compound	space group	method	intrinsic resistivity at 300 K [uOhm cm]
HoNiIn₂	Cmcm, No. 63	ML-r²SCAN	23
ScMgCu₂	P4/mmm, No. 123	ML-PBEsol	12
thorium monosilicide	Pmm2, No. 25	ML-PBEsol with spin–orbit coupling	50
Hf2CuIn5	P4/mmm	ML-r²SCAN	13
Sc₂GaH	P3, No. 143	ML-r²SCAN	80
Zr6Ti28NiAg7Bi9	Cmmm	ML-r²SCAN	141
Ca₄HfC₉	Im-3m, No. 229	ML-r²SCAN	42
Cu₁₀Ni₂Pd₃Au₅	Fm-3m, No. 225	ML-r²SCAN	5
SrGa₃Ge	I4mm, No. 107	ML-r²SCAN	24
CuAu₂Ga	P6₃/mmc, No. 194	ML-r²SCAN	10
iridium(VI) oxide	Cmcm, No. 63	ML-PBEsol with spin–orbit coupling	36
Sr3Rh2Sb2	Pbcm	ML-PBEsol	135
ScCuGa₅	P4/mmm, No. 123	ML-r²SCAN	18
AsNi2	Fd-3m	ML-r²SCAN	25
Ti₇Mn₈In	Pm-3m, No. 221	ML-r²SCAN	33
Cr₃Ge	Pmmn, No. 59	ML-r²SCAN	52